Surrogate-model predictions

the NbIr₃(100) [Pm-3m]/TlInS₂(10-10) [P6₃/mmc] interface was studied in surrogate r²SCAN+rVV10 (remark: this method failed a lab check: work of separation), where its separation work equals 2.3 J m⁻².

Within surrogate r²SCAN+rVV10, the Re(10-11) [P6₃/mmc]/PtSb(10-10) [P6₃/mmc] interface is found to have a separation work of 2.9 J m⁻².

the AlB₂(10-11) [P6/mmm]/Rh₂O₃(001) [Pbcn] interface was studied in surrogate r²SCAN+rVV10 (remark: this method failed a lab check: work of separation), where its separation work equals 3.6 J m⁻².

the LaSeF(10-10) [P6₃/mmc]/TmOI(001) [P4/nmm] interface was studied in surrogate r²SCAN+rVV10, where its separation work equals 0.1 J m⁻².

Na(110)/TiSi(001) (FeB type) was studied in surrogate r²SCAN+rVV10 (remark: this method has passed no lab check, and failed one on pairs that react), where its ideal work of separation (W_sep) equals 1 J m⁻².

the NbN(10-10) [P-6m2]/ZnF₂(101) [P4₂/mnm] interface was studied in surrogate r²SCAN+rVV10 (remark: this method failed a lab check: work of separation), where its separation work equals 0.9 J m⁻².

Within surrogate r²SCAN+rVV10, the HoMg(110) [Pm-3m]/V₃Ge(110) [Pm-3n] interface is found to have a separation work of 3.1 J m⁻².

Within surrogate r²SCAN+rVV10, the CaZn₂As₂(0001) [P-3m1]/CaSO₄(001) [Cmcm] interface is found to have a separation work of 0.4 J m⁻².

the WP₂(111) [Cmc2₁]/TiTe₂(0001) [P-3m1] interface was studied in surrogate r²SCAN+rVV10, where its separation work equals 0.6 J m⁻².

Within surrogate r²SCAN+rVV10, the Y₂SiO₅(20-1) [C2/c]/ZrS₂(0001) [P-3m1] interface is found to have a separation work of 0.7 J m⁻².

Within surrogate r²SCAN+rVV10, the Bi(0001) [R-3m]/GaSb(111)A [F-43m] interface (remark: this method failed a lab check: work of separation) is found to have a separation work of 0.5 J m⁻².

the BaMoO₄(001) [I4₁/a]/Cu₃VS₄(100) [P-43m] interface was studied in surrogate r²SCAN+rVV10, where its separation work equals 0.6 J m⁻².